Ti3Nb3Pt2 (R32); ML-PBEsol + SOC; room-temperature resistivity 37.9 μΩ-cm
Fe7 Pt1 Ru3 Si5 (#221); ML-PBEsol; room-temperature resistivity 35.0 μΩ-cm
Ge1 Ru1 Zn1 (#62); ML-r2SCAN; room-temperature resistivity 41.0 μΩ-cm
HfTa6Mo5 (P3m1); ML-r2SCAN; room-temperature resistivity 16.8 μΩ-cm
Au2 Pd1 Te1 (#139); ML-r2SCAN; room-temperature resistivity 37.4 μΩ-cm
Ga3 Te4 (#166); ML-r2SCAN; room-temperature resistivity 62 μΩ-cm
Ag1 Rh1 Zr4 (#65); ML-r2SCAN; room-temperature resistivity 27.7 μΩ-cm
Ag7 In3 La2 Mg1 Zn3 (#115); ML-r2SCAN; room-temperature resistivity 28.2 μΩ-cm
Mn1 S4 Sb1 Zr4 (#194); ML-r2SCAN; room-temperature resistivity 118 μΩ-cm
Ge2 Hf7 Ni1 Zr1 (#200); ML-r2SCAN; room-temperature resistivity 103 μΩ-cm
Co3 Mn4 Pt1 (#47); ML-r2SCAN; room-temperature resistivity 15.5 μΩ-cm
Mo3 Ta2 Ti3 (#71); ML-r2SCAN; room-temperature resistivity 29.7 μΩ-cm